ML-r2SCAN+rVV10 with HSE06 band edges gives Mg(0001) on top of SrO(001) (rock salt structure) an electron injection barrier of 1.41 eV.

an ML model of the study of adsorption in HSE06+D4 (starting from r2SCAN+rVV10's structures) predicts that the (0 1 1) triclinic V<sub>3</sub>CrGa<sub>3</sub>As<sub>2</sub>RuO<sub>2</sub> surface (P1, no. 1) has a H* adsorption energy ΔE<sub>ads</sub> (hybrid DFT, HSE06+D4) of -0.65 eV.

ML-r²SCAN predicts that the (1 0 0) triclinic Sr<sub>5</sub>CaIr<sub>4</sub>O<sub>18</sub> surface (P1, no. 1) has a surface energy σ of 0.67 J m⁻².

ML-r²SCAN gives Mn4Ge3Pb (C2/m) a predicted bandgap energy of 0.00 eV.

ML-r2SCAN+rVV10 with HSE06 band edges predicts that a cubic MgAl<sub>2</sub>O<sub>4</sub>(110)/monoclinic MgMoO<sub>4</sub>(110) heterostructure has a valence band offset of the film with respect to the substrate of 0.41 eV.

ML-HSE gives the (2 1 0) monoclinic Cd<sub>4</sub>(OH)S<sub>3</sub>Cl surface (P2<sub>1</sub>/m, no. 11) (from the bulk band edges) an IP of 6.78 eV.

ML-r2SCAN+rVV10 gives hexagonal PbI<sub>2</sub>(0001) grown on hexagonal perovskite Ba<sub>5</sub>Nb<sub>4</sub>O<sub>15</sub>(0001) (remark: this method failed a lab check) a W<sub>sep</sub> of 0.26 J m⁻².

ML-r²SCAN predicts that the (1 0 0) orthorhombic Sc<sub>3</sub>Zn<sub>11</sub>N<sub>10</sub> surface (Pnnm, no. 58) has a workfunction of 4.36 eV.

an ML model of a dielectric-dependent hybrid + spin-orbit coupling predicts that β-Al<sub>1.5</sub>In<sub>0.5</sub>O<sub>3</sub>/β-ScGaO<sub>3</sub>, pseudomorphic on β-Ga<sub>2</sub>O<sub>3</sub>(010) (remark: this method failed a lab check) has a valence band offset of the first layer with respect to the second layer of -0.37 eV.

ML-r²SCAN gives orthorhombic Pd<sub>5</sub>Ga<sub>6</sub> (Cmmm, no. 65) a bulk modulus K of 137 GPa.

ML-HSE predicts that monoclinic Y<sub>6</sub>Mg<sub>3</sub>Cr<sub>3</sub>N<sub>11</sub> (P2<sub>1</sub>/c, no. 14) has a predicted bandgap energy of 0.63 eV.

ML-r²SCAN gives the 6H-SiC(0001)/Li interface an interface energy E<sub>int</sub> of 1.21 J m⁻².

ML-r2SCAN+rVV10 predicts that IrSbSe4 (P21/m) has a modulus of rigidity of 22.9 GPa.

ML-DD-RSH-CAM gives H<sub>i</sub> in cubic Sr<sub>6</sub>TiO<sub>8</sub> (Fm-3m, no. 225) (remark: further charges may be stable) a transition level ε(0/−1) measured from the VBM of 5.27 eV.

ML-r²SCAN gives the (001) surface of Fr3K(BF4)4 (P21/m) an IP of 8.73 eV.

ML-r2SCAN+rVV10 gives a stack of two Mg<sub>3</sub>Si<sub>4</sub>O<sub>10</sub>(OH)<sub>2</sub> monolayers (remark: this method failed a lab check) a work of separation W<sub>sep</sub> of 0.247 J m⁻².

an ML model of a dielectric-dependent hybrid + spin-orbit coupling predicts that AgTaO3/PbTiO3 on GdScO3(001) (remark: this method failed a lab check) has a conduction band offset of the second layer with respect to the first layer of -0.36 eV.

ML-r2SCAN+rVV10 with HSE06 band edges predicts that Pb(111) on LiTaO3(10−10) (lithium niobate structure) has an electron injection barrier of 1.11 eV.

ML-r²SCAN gives melt-quenched amorphous W<sub>40</sub>Sn<sub>8</sub>Se<sub>52</sub> (remark: a learned potential made the glass) a static k value of 17.0.

ML-r2SCAN+rVV10 with HSE06 band edges predicts that K(110) on top of LaScO<sub>3</sub>(001) (orthorhombic perovskite structure) has an electron injection barrier of 1.51 eV.

ML-HSE gives the (0 0 1) monoclinic Ca<sub>3</sub>Si<sub>4</sub>P<sub>6</sub> surface (P2<sub>1</sub>/m, no. 11) (from the bulk band edges) an IP of 5.05 eV.

ML-r2SCAN on a learned potential's paths gives migration of the O vacancy in orthorhombic ruthenium trioxide (RuO<sub>3</sub>) (Immm, no. 71) (path: the easiest) a migration barrier of 0.96 eV.

ML-r2SCAN+rVV10 predicts that the (10-10) hexagonal CaZnS<sub>2</sub> surface (P6<sub>3</sub>mc, no. 186) (from the bulk band edges) has an IP of 5.18 eV.

ML-r²SCAN gives the CdS(10-10)/LaSi interface an interface energy E<sub>int</sub> of -1.63 J m⁻².